Estimates for ideal, clean interfaces

Task: estimate the estimated r2SCAN+rVV10 result for the Rh(111)/Al2SiO5(101) interface (remark: this method failed a lab check: a work of adhesion's change between two substrates).
Answer: interfacial work of separation 1 J/m^2

Q: What does estimated r2SCAN+rVV10 give for tetragonal K2PdCl4(001) with a tetragonal NbAs(001) overlayer (remark: this method failed a lab check: work of separation)?
A: The interfacial work of separation is 1.9 J/m^2.